Estimated by a model fitted to DFT

PbI₂(0001) grown on RbErS₂(101̄4) was studied in ML-r2SCAN+rVV10, where its work of separation (WoS) equals 0.2 J/m^2.
TiRu(100) grown on GaSb(100) was studied in ML-r2SCAN+rVV10 (remark: this method failed a lab check: work of separation), where its work of separation (WoS) equals 3.8 J/m^2.
Within ML-r2SCAN+rVV10, I4/mmm TiH2(101) on Pm-3m ErMg(111) is found to have a work of separation (WoS) of 2.1 J/m^2.
TaS₂(0001) grown on WP₂(111) was studied in ML-r2SCAN+rVV10, where its work of separation (WoS) equals 1.1 J/m^2.
Within ML-r2SCAN+rVV10, CdTe(110) grown on RbCaF₃(110) is found to have a work of separation (WoS) of 0.6 J/m^2.
Within ML-r2SCAN+rVV10, B-ended ScB₂(0001) covered by Ni(001) (remark: this method has passed no lab check, and failed one on pairs that react) is found to have an interfacial cleavage energy of 5.6 J/m^2.
Within ML-r2SCAN+rVV10, MgB₉N(0001) grown on BiOI(001) is found to have a work of separation (WoS) of 0.4 J/m^2.
Sb(0001) on LaOCl(001) (matlockite structure) was studied in ML-r2SCAN+rVV10 (remark: this method failed a lab check: a work of adhesion's change between two substrates), where its interfacial cleavage energy equals 0.3 J/m^2.
I41/a SrZnF4(101) on Cmc21 SrBi2Ta2O9(110) was studied in ML-r2SCAN+rVV10, where its work of separation (WoS) equals 1.4 J/m^2.
LaNi₂(110) grown on V₃Sb(100) was studied in ML-r2SCAN+rVV10, where its work of separation (WoS) equals 3.1 J/m^2.
CaCrO₄(100) grown on KPrO₂(0001) was studied in ML-r2SCAN+rVV10, where its work of separation (WoS) equals 0.7 J/m^2.
TiAl(001) grown on KBr(110) was studied in ML-r2SCAN+rVV10 (remark: this method failed a lab check: work of separation), where its work of separation (WoS) equals 0.5 J/m^2.
Nb₅Te₄(100) grown on NiSi₂(111) was studied in ML-r2SCAN+rVV10, where its work of separation (WoS) equals 0.5 J/m^2.
Within ML-r2SCAN+rVV10, R-3m KHoS2(10-14) on Cmc21 Sr2Nb2O7(010) is found to have a work of separation (WoS) of 0.8 J/m^2.
Pm(0001) grown on Zr₃Te(101) was studied in ML-r2SCAN+rVV10, where its work of separation (WoS) equals 2.2 J/m^2.
Within ML-r2SCAN+rVV10, Nb₄AlC₃(0001) grown on CdTe(100) (remark: this method failed a lab check: work of separation) is found to have a work of separation (WoS) of 2.1 J/m^2.
Within ML-r2SCAN+rVV10, V(100) grown on Na₂PtO₂(011) (remark: this method failed a lab check: work of separation) is found to have a work of separation (WoS) of 1.1 J/m^2.
Within ML-r2SCAN+rVV10, SrCaSn(100) grown on MgGeN₂(100) is found to have a work of separation (WoS) of 1.5 J/m^2.
Fm-3m Th(100) on P-3m1 HfS2(0001) was studied in ML-r2SCAN+rVV10 (remark: this method failed a lab check: work of separation), where its work of separation (WoS) equals 1.7 J/m^2.
Within ML-r2SCAN+rVV10, Im-3m Na(110) on Fdd2 Sr3As4(010) (remark: this method failed a lab check: work of separation) is found to have a work of separation (WoS) of 0.5 J/m^2.
Within ML-r2SCAN+rVV10, AgYTe₂(101) grown on BeAl₂O₄(100) is found to have a work of separation (WoS) of 1.1 J/m^2.
Li-ended LiAlO₂(101) covered by TiN(001) was studied in ML-r2SCAN+rVV10 (remark: this method failed a lab check: a work of adhesion's change between two substrates), where its interfacial cleavage energy equals 0.7 J/m^2.
TiO(201) grown on SrHCl(001) was studied in ML-r2SCAN+rVV10 (remark: this method failed a lab check: work of separation), where its work of separation (WoS) equals 0.5 J/m^2.
Fm-3m Mg2Ge(110) on I4/mmm Ba2PbO4(001) was studied in ML-r2SCAN+rVV10, where its work of separation (WoS) equals 1.8 J/m^2.
Mo₂C(010) grown on CaZn₂P₂(0001) was studied in ML-r2SCAN+rVV10 (remark: this method failed a lab check: work of separation), where its work of separation (WoS) equals 2.6 J/m^2.
Within ML-r2SCAN+rVV10, Hf(0001) on Sc-ended ScB2(0001) (aluminium diboride structure) (remark: this method has passed no lab check, and failed one on pairs that react) is found to have an interfacial cleavage energy of 3.2 J/m^2.
FeSn(202̄1) grown on Ru₅Si₃(010) was studied in ML-r2SCAN+rVV10, where its work of separation (WoS) equals 2.8 J/m^2.
Within ML-r2SCAN+rVV10, WB(110) covered by Hf(0001) (remark: this method has passed no lab check, and failed one on pairs that react) is found to have an interfacial cleavage energy of 4.8 J/m^2.
Within ML-r2SCAN+rVV10, I4/mmm Ca4As2O(001) on R-3m CuRhO2(10-14) is found to have a work of separation (WoS) of 2 J/m^2.
MgSiN₂(100) covered by Ni(111) was studied in ML-r2SCAN+rVV10 (remark: this method failed its lab check), where its interfacial cleavage energy equals 2.4 J/m^2.
MgAu(111) grown on Ta₂C(101̄0) was studied in ML-r2SCAN+rVV10, where its work of separation (WoS) equals 3.4 J/m^2.
Within ML-r2SCAN+rVV10, Mo₃Ga(100) grown on FeRh(100) is found to have a work of separation (WoS) of 4.7 J/m^2.